A fitted model's guesses for real and hypothetical materials

Calculations on SrCd2CrN4 (space group Pmn21) with ML-r2SCAN yield a highest thickness-shear piezoelectric coupling K² of 8.8 %.
Calculations on Sm2Mg4Ge3O13 (space group Pmn21, orthorhombic) with ML-r2SCAN yield a highest thickness-shear piezoelectric coupling K² of 1.2 %.
With ML-r2SCAN, we obtain for SrBiCoH4 (space group P213, cubic) a highest thickness-shear piezoelectric coupling K² of 1.0 %.
With ML-r²SCAN+rVV10 and r²SCAN, we obtain for SrHgGeS4 (space group Ama2, orthorhombic) a highest thickness-shear piezoelectric coupling K² of 1.5 %.
With ML-r2SCAN, we obtain for MgBa2S3 (space group Imm2, orthorhombic) a highest thickness-shear piezoelectric coupling K² of 4.1 %.
With ML-r2SCAN, we obtain for Ta4Pd5Sb5 (space group I-4) a highest thickness-shear piezoelectric coupling K² of 0.4 %.
Calculations on TiNb(VO4)3 (space group R3c) with ML-r2SCAN yield a highest thickness-shear piezoelectric coupling K² of 2.4 %.
With ML-r2SCAN, we obtain for Na2BeGe2S6 (space group Cc, monoclinic) a highest thickness-shear piezoelectric coupling K² of 5.3 %.
Calculations on BiLu2GaO6 (space group R3, rhombohedral) with ML-r²SCAN+U and HSE06 yield a highest thickness-shear piezoelectric coupling K² of 10.9 %.
With ML-r2SCAN, we obtain for AgSeH (space group Ama2, orthorhombic) a highest thickness-shear piezoelectric coupling K² of 3.1 %.
Calculations on Ti2Nb2As3P3O24 (space group P63) with ML-r2SCAN yield a highest thickness-shear piezoelectric coupling K² of 0.4 %.
With ML-r2SCAN, we obtain for Al5As3S3 (space group Pmm2, orthorhombic) a highest thickness-shear piezoelectric coupling K² of 1.8 %.
With ML-r²SCAN+U and HSE06, we obtain for GaNO4 (space group I-4) a highest thickness-shear piezoelectric coupling K² of 8.4 %.
With ML-r²SCAN+rVV10 and r²SCAN, we obtain for digallium tritelluride (space group I41md, tetragonal) a highest thickness-shear piezoelectric coupling K² of 0.2 %.
Calculations on Ca2(PO4)Cl (space group I-4, tetragonal) with ML-r2SCAN yield a highest thickness-shear piezoelectric coupling K² of 13.0 %.
With ML-r²SCAN+rVV10 and r²SCAN, we obtain for Mg3Zn3Te2S4 (space group Cc, monoclinic) a highest thickness-shear piezoelectric coupling K² of 1.5 %.